Machine-learning estimates, not calculations

- NbO(100)/Rb2P3(111) interface: ML-estimated r2SCAN+rVV10 (remark: this method failed a lab check: work of separation) work of separation 1.14 J m-2
- Pd2B(010)/V3S(110) interface: ML-estimated r2SCAN+rVV10 work of separation 2.81 J m-2
- Na2Se(111)/MgO2H2(0001) interface: ML-estimated r2SCAN+rVV10 work of separation 0.42 J m-2
- Pnma NiSi(001) on I4/mmm CaO2(001): ML-estimated r2SCAN+rVV10 (remark: this method failed a lab check: work of separation) work of separation 5.17 J m-2
- Pm-3m SmRh(100) on Pm-3n V3Ge(110): ML-estimated r2SCAN+rVV10 work of separation 5.06 J m-2
- Ir3Ge7(110)/PtCoO2(01-12) interface: ML-estimated r2SCAN+rVV10 work of separation 1.9 J m-2
- NiTe2(0001)/NiSb2(010) interface: ML-estimated r2SCAN+rVV10 work of separation 0.62 J m-2
- TiB(210)/BiOCl(001) interface: ML-estimated r2SCAN+rVV10 (remark: this method failed a lab check: work of separation) work of separation 0.71 J m-2
- Ta3AlC2(0001)/hexagonal MoTe2(0001) interface: ML-estimated r2SCAN+rVV10 (remark: this method failed a lab check: work of separation) work of separation 1.66 J m-2
- interface between Zn(0001) and VB(101) (CrB structure): ML-estimated r2SCAN+rVV10 (remark: this method has passed no lab check, and failed one on pairs that react) work of separation 2.81 J m-2
- TiRu(100)/Cu3Al(001) interface: ML-estimated r2SCAN+rVV10 work of separation 3.76 J m-2
- interface between Ni(001) and TaN-terminated Ta2N(11−21) (ε-Fe2N structure): ML-estimated r2SCAN+rVV10 (remark: this method has passed no lab check, and failed one on pairs that react) work of separation 4.82 J m-2
- MgB9N(0001)/Te2O5(10-1) interface: ML-estimated r2SCAN+rVV10 work of separation 4.43 J m-2
- NiB(010)/AlN(10-10) interface: ML-estimated r2SCAN+rVV10 (remark: this method failed a lab check: work of separation) work of separation 1.94 J m-2
- BaSnF6(11-20)/RuGa2(010) interface: ML-estimated r2SCAN+rVV10 work of separation 0.41 J m-2
- R-3c Ni3C(01-12) on P4/mmm TaRu(101): ML-estimated r2SCAN+rVV10 work of separation 4.69 J m-2
- interface between CuPd(110) and Y-terminated YB2(11−21) (aluminium diboride structure): ML-estimated r2SCAN+rVV10 (remark: this method has passed no lab check, and failed one on pairs that react) work of separation 2.91 J m-2
- Pnma Sr3SiO(010) on P4/mbm RbAlF4(001): ML-estimated r2SCAN+rVV10 work of separation 0.63 J m-2
- TaSb2(20-1)/PbSe(110) interface: ML-estimated r2SCAN+rVV10 (remark: this method failed a lab check: work of separation) work of separation 0.65 J m-2
- TiNiSn(110)/CdSnAs2(100) interface: ML-estimated r2SCAN+rVV10 work of separation 1.86 J m-2
- P6/mmm ZrB2(10-11) on P2/c ZnWO4(010): ML-estimated r2SCAN+rVV10 (remark: this method failed a lab check: work of separation) work of separation 1.44 J m-2
- TiSi2(111) (Fddd)/AgCd2GaS4(100) interface: ML-estimated r2SCAN+rVV10 (remark: this method failed a lab check: work of separation) work of separation 1.02 J m-2
- interface between Nb(110) and Mo-terminated MoB2(0001) (rhombohedral MoB2 structure): ML-estimated r2SCAN+rVV10 (remark: this method has passed no lab check, and failed one on pairs that react) work of separation 5.11 J m-2
- interface between Ni(111) and Ta2C(01−11) (anti-CdI2 structure): ML-estimated r2SCAN+rVV10 (remark: this method has passed no lab check, and failed one on pairs that react) work of separation 4.27 J m-2